TaTi$_{2}$C$_{3}$ (P$\bar{3}$m1) by ML-r²SCAN (remark: without LO-TO splitting) → highest phonon wavenumber at q = 0 (without LO–TO splitting) 720 cm^-1
NpInK$_{2}$O$_{6}$ (Fm$\bar{3}$m) by ML-r²SCANh (remark: without LO-TO splitting) → highest phonon wavenumber at q = 0 (without LO–TO splitting) 794 cm^-1